Compound; Space group; Method; Estimated spin-orbit-corrected direct band-gap energy [eV]
orthorhombic CsAcZnSe3; Cmcm, No. 63; ML-r²SCAN+rVV10; 2.50
CuMoO3; R3c; ML-DFT (r2SCAN); 0.50